Estimates from a network trained on simulations for materials that may not exist (not calculations).

Pb(110) [Fm-3m] on top of AlP(110) [F-43m]; ML-r²SCAN+rVV10 (remark: this method failed a lab check); separation work: 0.72 J/m^2
non-crystalline 46In<sub>2</sub>O<sub>3</sub>·31Ga<sub>2</sub>O<sub>3</sub>·23HfO<sub>2</sub>; ML-r2SCAN meta-GGA (remark: a learned potential made the glass); static dielectric constant ε<sub>0</sub>: 15.2
HfZnGa<sub>2</sub> in #123; ML-r²SCAN, quasi-harmonic to first order; average linear CTE at 300 K (r2SCAN): 13.2 10⁻⁶/K
perovskite-type GdRh<sub>3</sub>B, (110) surface; ML-r2SCAN meta-GGA; work function φ: 3.89 eV
Nb(110)/olivine-structured BeAl<sub>2</sub>O<sub>4</sub>(100) stack; ML-r²SCAN+rVV10 (remark: this method failed a lab check); ideal work of separation (W<sub>sep</sub>): 1.98 J/m^2
AgCoIrF<sub>6</sub> in #163, at 300 K; ML-r²SCAN+U; monoisotopic lattice thermal conductivity: 1.67 W/m-K
junction between InAsP (62.5% P) and AlGaSb (50% Al) (substrate: GaSb(001)); ML-HSE06 with spin–orbit coupling (remark: this method failed a lab check); conduction band offset of Al<sub>0.5</sub>Ga<sub>0.5</sub>Sb with respect to InAs<sub>0.375</sub>P<sub>0.625</sub>: 1.03 eV
Gd2ZnSnO6 in P21/c, (11-3) surface; ML-r2SCAN meta-GGA; IP: 6.17 eV
La<sub>3</sub>Ag<sub>3</sub>Rh in #63; ML-r2SCAN meta-GGA; plasma energy: 2.61 eV
MgSbSe<sub>2</sub>Br in #12; ML-r²SCAN+rVV10 (remark: without LO-TO splitting); ω<sub>max</sub>(Γ): 282 cm-1
ZrTi<sub>4</sub>InGaC<sub>3</sub> in #160; ML-r2SCAN meta-GGA; bulk modulus: 154 GPa
bilayer VIrS<sub>4</sub>; ML-r²SCAN+rVV10 (remark: this method failed a lab check); interfacial work of separation: 0.364 J/m^2
Sc<sub>4</sub>TiTaSi<sub>4</sub>C<sub>10</sub> in #164, (10-11) surface; ML-r2SCAN meta-GGA; work function φ: 4.13 eV
MgBeC in #160; ML-r²SCAN+rVV10; bulk modulus: 127 GPa
Y2SiO5 in Pnma; ML-r2SCAN meta-GGA; m<sub>e</sub>*: 0.79 mₑ
Hf<sub>4</sub>Zr<sub>2</sub>Bi<sub>2</sub>As in #47; ML-r2SCAN meta-GGA; shear modulus: 43.5 GPa